Estimates for ideal, clean interfaces

| compound | functional | remark | work of separation [J/m²] |
|---|---|---|---|
| film of Fe(100) [Im-3m] on RuTe2(100) [Pa-3] | estimated r²SCAN+rVV10 | this method failed a lab check: work of separation | 2 |
| film of V3Ge(100) [Pm-3n] on NbSb2(10-1) [C2/m] | estimated r²SCAN+rVV10 | - | 2.3 |
| film of In(110) [I4/mmm] on CdAs2(110) [I4_122] | estimated r²SCAN+rVV10 | this method failed a lab check: work of separation | 0.9 |
| film of Pb3O4(100) [Pbam] on Bi12GeO20(100) [I23] | estimated r²SCAN+rVV10 | - | 0.9 |
| film of NbAs(001) [I4_1md] on Ba2MgWO6(100) [Fm-3m] | estimated r²SCAN+rVV10 | this method failed a lab check: work of separation | 2.1 |
| film of K3Sb(10-10) [P6_3/mmc] on Ac2O3(0001) [P-3m1] | estimated r²SCAN+rVV10 | - | 0.3 |
| Mg(0001)/O-terminated delafossite-structured PtCoO2(0001) interface | estimated r²SCAN+rVV10 | this method has passed no lab check, and failed one on pairs that react | 4.5 |
| film of Ga(111) [Cmce] on Ti2InN(0001) [P6_3/mmc] | estimated r²SCAN+rVV10 | - | 3.8 |
| film of Nb2GaC(0001) [P6_3/mmc] on KBrO3(11-20) [R3m] | estimated r²SCAN+rVV10 | this method failed a lab check: work of separation | 7.1 |
| Pd(111) on Ti2N(110) (anti-rutile structure) | estimated r²SCAN+rVV10 | this method has passed no lab check, and failed one on pairs that react | 4.3 |
| film of TaON(100) [P2_1/c] on Cr2O3(01-12) [R-3c] | estimated r²SCAN+rVV10 | - | 3.1 |
| film of Ru(10-10) [P6_3/mmc] on Mo(110) [Im-3m] | estimated r²SCAN+rVV10 | - | 5.8 |
| Cu(111)/wolframite-structured InTaO4(−111) interface | estimated r²SCAN+rVV10 | this method failed a lab check: a work of adhesion's change between two substrates | 1.1 |
| Ca(001) on VSi-ended V3Si(001) (A15 structure) | estimated r²SCAN+rVV10 | this method has passed no lab check, and failed one on pairs that react | 2.3 |
| film of NaBr(110) [Fm-3m] on CdTe(110) [F-43m] | estimated r²SCAN+rVV10 | - | 0.2 |
| film of PtIn2(111) [Fm-3m] on SrWO4(001) [I4_1/a] | estimated r²SCAN+rVV10 | this method failed a lab check: work of separation | 0.5 |
| film of Ti4O5(101) [I4/m] on Ta6S(001) [C2/c] | estimated r²SCAN+rVV10 | - | 3.8 |
| film of FeNi3(111) [Pm-3m] on CoSi(110) [P2_13] | estimated r²SCAN+rVV10 | - | 3.8 |
| film of Pt3Ge(101) [I4/mcm] on Hf3AlN(001) [Cmcm] | estimated r²SCAN+rVV10 | - | 4.5 |
| film of LaZn5(10-10) [P6/mmm] on Re(10-10) [P6_3/mmc] | estimated r²SCAN+rVV10 | - | 3.4 |
| film of TiB(101) [Pnma] on AlTi4N3(0001) [P6_3/mmc] | estimated r²SCAN+rVV10 | - | 4.7 |
| film of V3B2(201) [P4/mbm] on CsF(110) [Fm-3m] | estimated r²SCAN+rVV10 | this method failed a lab check: work of separation | 0.9 |
| film of TiAlN2(001) [P4/mmm] [rock salt (100)] on NiSi(111) [Pnma] | estimated r²SCAN+rVV10 | - | 3 |
| film of FeAs2(001) [Pnnm] on ScNiSb(110) [F-43m] | estimated r²SCAN+rVV10 | - | 2.2 |